# Machine-learning estimates for known or invented materials (not simulated directly)

triclinic In2Al5Gd3SiO17 (P-1) was studied in ML-HSE06, on the structure from r2SCAN, where its electronic permittivity in HSE06 equals 3.50. Within ML-r²SCAN, Mn3Sr2Br10 (R-3m) is found to have an electronic permittivity by r2SCAN of 3.37. Within ML-r²SCAN, orthorhombic Mg2TiO4 (magnesium orthotitanate) (Imma) is found to have an electronic permittivity of 3.90. Within ML-r²SCAN, KLi3TePb2O3 (P21/c) is found to have an electronic permittivity by r2SCAN of 4.98.